Properties predicted by machine learning for real and hypothetical materials.

Calculations on Pnma Ca2Si(011) on P63/mmc MoSe2(0001) with ML-r²SCAN+rVV10 with HSE06 band edges yield a valence offset (film less substrate) of 0.96 eV.
With ML-r²SCAN+rVV10 with HSE06 band edges, we obtain for CaZrO3(100) on an AgI(110) substrate a valence offset (film less substrate) of -1.76 eV.
Calculations on Ar(111) on a ZnO2H2(001) substrate with ML-r²SCAN+rVV10 with HSE06 band edges yield a valence offset (film less substrate) of -3.24 eV.
Calculations on F-43m AlSb(110) on Immm Sr2PdO3(001) with ML-r²SCAN+rVV10 with HSE06 band edges yield a valence offset (film less substrate) of 1.24 eV.
With ML-r²SCAN+rVV10 with HSE06 band edges, we obtain for Fm-3m BaS(100) on F-43m ScPdSb(110) a valence offset (film less substrate) of -2.85 eV.
Calculations on NaRhO2(0001) on an InP(110) substrate with ML-r²SCAN+rVV10 with HSE06 band edges yield a valence offset (film less substrate) of 0.34 eV.
With ML-r²SCAN+rVV10 with HSE06 band edges, we obtain for CaCl2(010) on a GaP(110) substrate a valence offset (film less substrate) of -2.99 eV.
With ML-r²SCAN+rVV10 with HSE06 band edges, we obtain for CuGaSe2(110) on an InAs(110) substrate a valence offset (film less substrate) of -0.11 eV.
With ML-r²SCAN+rVV10 with HSE06 band edges, we obtain for CaMoO4(001) on a RbSmS2(10-11) substrate, fit 2 (remark: 4f levels left out) a valence offset (film less substrate) of -2.79 eV.
Calculations on Cmcm La3TaO7(001) on C2/c LuNbO4(010) with ML-r²SCAN+rVV10 with HSE06 band edges yield a valence offset (film less substrate) of 1.27 eV.
Calculations on P42/mnm GeO2(110) on Pm-3m BaZrO3(110) with ML-r²SCAN+rVV10 with HSE06 band edges yield a valence offset (film less substrate) of -0.18 eV.
Calculations on Te(10-10) on a BaCu2S2(001) substrate with ML-r²SCAN+rVV10 with HSE06 band edges yield a valence offset (film less substrate) of 0.43 eV.
With ML-r²SCAN+rVV10 with HSE06 band edges, we obtain for YN(100) on a hexagonal BN(0001) substrate a valence offset (film less substrate) of 3.22 eV.
Calculations on P42/nmc Zn3P2(001) on P63mc ZnO(11-20) with ML-r²SCAN+rVV10 with HSE06 band edges yield a valence offset (film less substrate) of 2.27 eV.
With ML-r²SCAN+rVV10 with HSE06 band edges, we obtain for P21/c Ba2Bi2O5(100) on Fd-3m Si(100) a valence offset (film less substrate) of -1.47 eV.
With ML-r²SCAN+rVV10 with HSE06 band edges, we obtain for monoclinic Al2O3(100) on an In2Ge2O7(110) substrate a valence offset (film less substrate) of 0.65 eV.
Calculations on CaMoO4(112) on a RbPrSe2(10-14) substrate, fit 2 with ML-r²SCAN+rVV10 with HSE06 band edges (remark: 4f levels left out) yield a valence offset (film less substrate) of -3.22 eV.
Calculations on Fm-3m Ar(110) on Pnna BiNbO4(010) with ML-r²SCAN+rVV10 with HSE06 band edges yield a valence offset (film less substrate) of -5.26 eV.
Calculations on SiSe2(110) on a t-ZrO2(001) substrate with ML-r²SCAN+rVV10 with HSE06 band edges yield a valence offset (film less substrate) of 2.24 eV.
With ML-r²SCAN+rVV10 with HSE06 band edges, we obtain for ZnO(0001)A on a BaSi2O5(100) substrate a valence offset (film less substrate) of 1.67 eV.
With ML-r²SCAN+rVV10 with HSE06 band edges, we obtain for TaVO5(101) on a Ta2O5(100) substrate a valence offset (film less substrate) of -0.39 eV.
With ML-r²SCAN+rVV10 with HSE06 band edges, we obtain for InGaZnO4(11-20) on a CsCuO(010) substrate, fit 4 a valence offset (film less substrate) of -2.06 eV.
With ML-r²SCAN+rVV10 with HSE06 band edges, we obtain for P4/nmm PrSF(001) on R-3c LaAlO3(01-12) (remark: 4f levels left out) a valence offset (film less substrate) of 0.20 eV.
With ML-r²SCAN+rVV10 with HSE06 band edges, we obtain for InGa3N4(010) [wurtzite (11-20)] on a Bi2Te3(0001) substrate a valence offset (film less substrate) of -0.27 eV.